These calculated values have been blurred a little, so none is exact

We ran approximate HSE06 on the Zn_Si-Fe_i pair in silicon and found that its stabilization energy of the pair in Zn_Si(-2) + Fe_i(+1) → Zn_Si–Fe_i(-1) is 1.28 eV. When a complex of a Ga atom occupying an Al site and interstitial Cu in α-Al2O3 is calculated with approximate HSE06, the binding energy in the neutral charge state is 1.68 eV. We ran approximate HSE06 on a nearest-neighbor pair of a V_Si vacancy and P at a Si site in ZrSiO4 [I41/amd] (remark: the host may rearrange around P_Si–v_Si(+3); P_Si–v_Si(+3) has rearranged away from the named sites; P_Si–v_Si can rearrange into a lower defect; a lower state of P_Si–v_Si(+3) may be missing; v_Si(0) can rearrange into a lower defect; the host may rearrange around v_Si(0); v_Si can rearrange into a lower defect) and found that its energy lowering upon pairing, P_Si(+1) + v_Si(0) + 2 h⁺ → P_Si–v_Si(+3) is 1.71 eV. When Mg substituting for Ga directly beside substitutional Li on the Ga site in wurtzite GaN is calculated with approximate HSE06, the binding energy (positive if they attract) (Li_Ga(-2) + Mg_Ga(-1) → Li_Ga–Mg_Ga(-3)) is -1.04 eV. When Hf substituting for In with F substituting for O as its nearest neighbour in crystalline InGaZnO4, with Ga and Zn ordered in rows is calculated with approximate HSE06, the charge-neutral pair binding energy is -0.18 eV. When the nearest-neighbour pair of a single N interstitial and a single S atom replacing O in monoclinic HfO2 [P21/c] is calculated with approximate HSE06 (remark: S_O–N_i(+6) may not be converged; S_O–N_i can rearrange into a lower defect; N_i can rearrange into a lower defect; a level of S_O–N_i may be missing), the binding energy of the pair in charge state +6 is -0.48 eV. We ran approximate HSE06 on Al on the Zr sublattice in the first coordination shell of a single O vacancy in monoclinic ZrO2 and found that its energy gain upon Al_Zr(-1) + v_O(+1) → Al_Zr–v_O(0) is 0.66 eV. When O at a N site next to the Al vacancy in wurtzite AlN is calculated with approximate HSE06 (remark: v_Al can rearrange into a lower defect), the binding energy of the complex formed via O_N(+1) + v_Al(-1) → O_N–v_Al(0) is 1.81 eV. When a vacancy of Se next to interstitial H in 2H-WSe2 is calculated with approximate HSE06, the binding energy (positive if they attract) (Fermi level at the conduction band's bottom) is 2.11 eV. We ran approximate HSE06 on La in place of one Hf atom paired with Y substituting for Hf in Hf0.5Zr0.5O2 in hafnia's polar orthorhombic form, with Hf and Zr in alternate (001) planes and found that its binding energy when E_F lies at the conduction band's bottom is -0.15 eV. We ran approximate HSE06 on Mg occupying one Ga site as a nearest neighbour of the P monovacancy in zinc-blende GaP [F-43m] (remark: v_P can rearrange into a lower defect) and found that its binding energy (positive if they attract) (Mg_Ga(-1) + v_P(+3) → Mg_Ga–v_P(+2)) is 1.53 eV. When one Te atom in place of a host As atom adjacent to the C-on-As substitution in In0.5Ga0.5As, with In and Ga in alternate (001) planes (the real alloy is mostly random) is calculated with approximate HSE06, the binding energy for all-neutral constituents is 1.08 eV. When C on Si's site next to Ge on Si's site in β-Si3N4 is calculated with approximate HSE06, the neutral-state association energy is 0.5 eV. We ran approximate HSE06 on P replacing a Si atom paired with a F atom at an interstitial site in alpha-quartz SiO2 [P3221] (remark: the host may rearrange around P_Si–F_i(-2); F_i can rearrange into a lower defect) and found that its binding energy (positive if they attract) (P_Si(-1) + F_i(-1) → P_Si–F_i(-2)) is 0.37 eV. We ran approximate HSE06 on a nearest-neighbor pair of a H_i interstitial and In on the Zn site in zinc-blende ZnSe and found that its binding energy (positive if they attract) (between neutral defects) is 2.15 eV. When the nearest-neighbour configuration of Mg at a site normally held by Si and Ti substituting for Si in 4H-SiC is calculated with approximate HSE06, the reaction energy gain for Mg_Si(0) + Ti_Si(0) → Mg_Si–Ti_Si(0) is -0.04 eV.